Estimated by a model fitted to DFT

| Crystal | Theory | Remark | Result |
|---|---|---|---|
| Cu(111) on Ta-ended Ta2N(10−11) (ε-Fe2N structure) | estimated r²SCAN+rVV10 | this method has passed no lab check, and failed one on pairs that react | work of separation (WoS) 3.89 J m⁻² |
| hexagonal Ho(10-11) grown on cubic CsAu(110) | estimated r²SCAN+rVV10 | this method failed a lab check: work of separation | work of interfacial separation 1.19 J m⁻² |
| orthorhombic VB(010) grown on orthorhombic BiTi8O7(010) | estimated r²SCAN+rVV10 | - | work of interfacial separation 3.83 J m⁻² |
| cubic LiTl(110) grown on tetragonal Nb3Si(110) | estimated r²SCAN+rVV10 | - | work of interfacial separation 2.29 J m⁻² |
| cubic ZrRu(111) grown on orthorhombic NiSb2(010) | estimated r²SCAN+rVV10 | - | work of interfacial separation 3.26 J m⁻² |
| cubic La(110) grown on cubic Li(110) | estimated r²SCAN+rVV10 | - | work of interfacial separation 1.15 J m⁻² |
| Be(0001) on Ta-terminated tungsten carbide-structured TaN(10−12) | estimated r²SCAN+rVV10 | this method has passed no lab check, and failed one on pairs that react | work of separation (WoS) 3.4 J m⁻² |
| hexagonal Ta4AlC3(0001) grown on tetragonal AgAlS2(103) | estimated r²SCAN+rVV10 | this method failed a lab check: work of separation | work of interfacial separation 2.46 J m⁻² |